Output of a DFT surrogate for materials that may not exist.

## Y2Au (Cmc21)
ML-r2SCAN results
estimated E_gap: 0.00 eV